Surrogate-model predictions

With ML-r²SCAN+rVV10, we obtain for a film of cubic ZrMo₂(100) on tetragonal Zr₂Si(101) an interfacial work of separation of 4.32 J/m^2.
With ML-r²SCAN+rVV10, we obtain for Re(0001) in contact with YF₃(001) (remark: this method failed a lab check: a work of adhesion's change between two substrates) an interfacial work of separation of 0.67 J/m^2.
With ML-r²SCAN+rVV10, we obtain for a film of rhombohedral KYS₂(0001) on rhombohedral RbNdSe₂(101̄4) an interfacial work of separation of 0.36 J/m^2.
Calculations on I4/mcm CuAl2(211) on R-3m YOF(01-12) with ML-r²SCAN+rVV10 (remark: this method failed a lab check: work of separation) yield an interfacial work of separation of 1.07 J/m^2.
Calculations on P42/mnm FeGa3(101) on P-3m1 MgCl2(0001) with ML-r²SCAN+rVV10 yield an interfacial work of separation of 0.21 J/m^2.
Calculations on a film of orthorhombic InS(010) on cubic CdTe(111)B with ML-r²SCAN+rVV10 yield an interfacial work of separation of 0.42 J/m^2.
With ML-r²SCAN+rVV10, we obtain for a film of cubic La₂Hf₂O₇(110) on orthorhombic perovskite LaCrO₃(001) an interfacial work of separation of 1.16 J/m^2.
With ML-r²SCAN+rVV10, we obtain for a film of B2 ThTe(100) on hexagonal LaZn₅(0001) an interfacial work of separation of 2.85 J/m^2.
Calculations on Al(111) in contact with CaTiO₃(100) with ML-r²SCAN+rVV10 (remark: this method failed a lab check: a work of adhesion's change between two substrates) yield an interfacial work of separation of 1.05 J/m^2.
Calculations on a film of TiSi₂(021) (Cmcm) on tetragonal V₈N(100) with ML-r²SCAN+rVV10 yield an interfacial work of separation of 4.58 J/m^2.
Calculations on a film of hexagonal PtSb(101̄1) on orthorhombic WTe₂(001) with ML-r²SCAN+rVV10 yield an interfacial work of separation of 0.99 J/m^2.
Calculations on a film of orthorhombic HfTe₅(010) on trigonal La₂O₃(011̄1) with ML-r²SCAN+rVV10 (remark: this method failed a lab check: work of separation) yield an interfacial work of separation of 0.39 J/m^2.
With ML-r²SCAN+rVV10, we obtain for Fm-3m Rb2Te(111) on Fm-3m Rb2PtCl6(111) an interfacial work of separation of 0.25 J/m^2.
With ML-r²SCAN+rVV10, we obtain for a film of tetragonal CrO₂(110) on rhombohedral CuGaO₂(011̄2) (remark: this method failed a lab check: work of separation) an interfacial work of separation of 1.45 J/m^2.
With ML-r²SCAN+rVV10, we obtain for Cmcm LaRh(010) on Im-3m V(100) an interfacial work of separation of 2.48 J/m^2.
With ML-r²SCAN+rVV10, we obtain for Pm-3m CoAl(100) on Fm-3m ScAs(100) an interfacial work of separation of 4.48 J/m^2.